# Approximate values from a learned model for known or invented materials

Calculations on triclinic Rb2CdGeSe4 (space group #1) with ML-r2SCAN meta-GGA yield a high-frequency dielectric constant of 4.56.
Calculations on tetragonal AgGeBO4 (space group #82) with ML-r2SCAN meta-GGA yield a high-frequency dielectric constant of 3.34.
Calculations on monoclinic LiCa6Mg4ScSe12 (space group #5) with ML-r2SCAN meta-GGA yield a r2SCAN-calculated ε_inf of 5.55.
Calculations on La3LuO6 (space group R-3m) with ML-r2SCAN meta-GGA yield a high-frequency dielectric constant of 4.15.
With ML-HSE06 hybrid DFT, we obtain for Ra2FePaO6 (space group Fm-3m) a high-frequency dielectric constant of 4.62.
With ML-HSE06 hybrid DFT, we obtain for tetragonal Sr14Ge5I7Br7F26 (space group #99) a high-frequency dielectric constant of 3.31.
With ML-r2SCAN meta-GGA, we obtain for orthorhombic BaSrHfO5 (space group #61) a high-frequency dielectric constant of 3.72.
Calculations on rhombohedral sodium orthotellurate (Na6TeO6) (space group #148) with ML-r2SCAN meta-GGA yield a high-frequency dielectric constant of 2.78.
With ML-r2SCAN meta-GGA, we obtain for orthorhombic PbPdP2O7 (space group #62) a high-frequency dielectric constant of 3.65.
Calculations on monoclinic bismuth orthophosphate (BiPO4) (space group #11) with ML-HSE06 hybrid DFT yield a high-frequency dielectric constant of 3.64.
With ML-HSE06 hybrid DFT, we obtain for tetragonal SbS (space group #88) a high-frequency dielectric constant of 8.3.
Calculations on Tl6SeBr4 (space group P4/mnc) with ML-r2SCAN and r2SCAN+rVV10 yield a high-frequency dielectric constant of 6.57.